A fitted model's guesses for materials that may not exist

ML-DFT-r2SCAN run on orthorhombic Cs2TiO(P2O7) (space group No. 19) finished: elastic constant (C66) = 19.0 GPa
ML-DFT-r2SCAN run on hexagonal Be6Fe9Co9SiB3 (space group No. 189) finished: wavelength (dip in reflectance) = 506 nm
ML-DFT-r2SCAN run on glassy Ni49Ta19Y32 (remark: a learned potential made the glass) finished: mean coordination = 11.7
ML-DFT-r2SCAN run on AgLiS4 (space group P2/c), at 300 K finished: median speed (heat carriers) = 2.03 km/s
ML-DFT-HSE06 run on tetragonal lithium zirconium zinc arsenide (LiZr2ZnAs2) (space group No. 122) finished: volume = 17.9 Å³/atom
ML-r2SCAN+rVV10 run on orthorhombic barium calcium beryllium nitride (BaCaBeN2) (space group No. 36), at T = 300 K finished: tunnelling percent of conductivity = 3.9
ML-r2SCAN with HSE06's shift run on H25N6S69 glass (2.388 g/cc) (remark: a learned potential made the glass; this method failed a lab check) finished: refractive index at 633 nm = 2.469
ML-DFT-r2SCAN run on tetragonal Sr2Au3In4Al intermetallic (space group No. 115) finished: mean interband ε2 from 800 to 2500 nm = 26.5